Hf2Tc3Ga (P63/mmc), (0001) surface; ML-r²SCAN; adsorption energy of H by r2SCAN -0.79 eV
tetragonal CaPdN (P4₂/mmc), (001) surface; ML-RPBE; adsorption energy of CO by RPBE -0.97 eV
cubic TbCu₂Al (Fm3̄m), (110) surface; ML-r²SCAN; adsorption energy of H by r2SCAN -0.86 eV
monoclinic Fe₂SbTe₃ (P2₁), (100) surface; ML-RPBE; adsorption energy of H by RPBE 0.12 eV
triclinic CoNi₄Ir (P1̄), (102̄) surface; ML-BEEF-vdW, on RPBE's structures; adsorption energy of H by BEEF-vdW -0.48 eV
cubic Li₂CdPb (F4̄3m), (100) surface; ML-RPBE; adsorption energy of N by RPBE 0.88 eV
triclinic ordered CaTe₀.₅Se₀.₅ (P1̄), (101) surface; an ML model of the study of adsorption in HSE06 (starting from r²SCAN+rVV10's structures); adsorption energy of S by HSE06 0.21 eV
rhombohedral ordered Zr₀.₅Ti₀.₅C (R3̄m), (101̄4) surface; an ML model of the study of adsorption in HSE06 (starting from r²SCAN's structures); adsorption energy of H by HSE06 -0.79 eV
rhombohedral ZrW₃B₄ (R3̄m), (011̄8) surface; ML-BEEF-vdW, on RPBE's structures; adsorption energy of O by BEEF-vdW -1.53 eV
orthorhombic Al₄Si₇Rh₁₄ (Cmmm), (221) surface; ML-RPBE; adsorption energy of CO by RPBE -1.42 eV
PrRh4Al4 (P42/nmc), (001) surface; an ML model of the study of adsorption in HSE06 (starting from r²SCAN+rVV10's structures); adsorption energy of CO by HSE06 -1.57 eV
tetragonal Sc₂MgGaN (P4/mmm), (113) surface; an ML model of the study of adsorption in HSE06+D4 (starting from r²SCAN's structures); adsorption energy of F by HSE06+D4 -3.06 eV
tetragonal CaZr₃SiIr₄ (P4/nmm), (101) surface; ML-RPBE; adsorption energy of C by RPBE 1.75 eV
orthorhombic CaBi₂ (Cmcm), (110) surface; ML-r²SCAN; adsorption energy of N by r2SCAN 0.63 eV
AgInS2 (P3m1), (10-10) surface; ML-r²SCAN; adsorption energy of H2O by r2SCAN -0.69 eV
LaZn2 (P4/mmm), (100) surface; ML-r²SCAN; adsorption energy of Cl by r2SCAN -2.81 eV
Mo2ZnN (P63/mmc), (10-10) surface; an ML model of the study of adsorption in HSE06 (starting from r²SCAN+rVV10's structures); adsorption energy of O by HSE06 -0.93 eV
cubic Mn₄Zn₂C (Fd3̄m), (111) surface; ML-RPBE; adsorption energy of H by RPBE -0.63 eV
Dy3Pt3Bi8 (Immm), (123) surface; ML-r²SCAN; adsorption energy of H by r2SCAN -0.05 eV
tetragonal LaPd₂Si₂ (P4/nmm), (001) surface; ML-r²SCAN; adsorption energy of H by r2SCAN -0.51 eV
AgZn2GaSe4 (I-42m), (110) surface; an ML model of the study of adsorption in HSE06 (starting from r²SCAN's structures); adsorption energy of S by HSE06 0.81 eV
monoclinic Y₄AlTe₃ (P2/c), (011) surface; ML-RPBE; adsorption energy of CH3 by RPBE 0.45 eV
ThZr7O16 (P-1), (011) surface; ML-RPBE; adsorption energy of H by RPBE 1.21 eV
Pd6CuSe (C2/m), (001) surface; an ML model of the study of adsorption in HSE06+D4 (starting from r²SCAN+rVV10's structures); adsorption energy of CO by HSE06+D4 -2.04 eV